Rough figures, taken from calculations and perturbed at random

- gallium(III) nitride, complex of a C-for-N substitution and a Ca-for-Ga substitution: approximate HSE binding energy (positive if they attract) (Fermi level at mid-gap) -0.25 eV
- silicon, complex of a substitutional In dopant and a substitutional P dopant: approximate HSE binding energy (positive if they attract) (between neutral defects) 1.95 eV
- ordered Hf0.5Zr0.5O2 (Pc, no. 7), complex of a F-for-O substitution and the O self-interstitial, ordered alloy phase: approximate HSE (remark: F_O–O_i(-1) has rearranged away from the named sites) binding energy (positive if they attract) (F_O(+1) + O_i(-2) → F_O–O_i(-1)) 0.92 eV
- 4H-silicon carbide, complex of a Sc-for-Si substitution and a vanadium-for-Si substitution: approximate HSE binding energy (positive if they attract) (Fermi level at the conduction band's bottom) -0.6 eV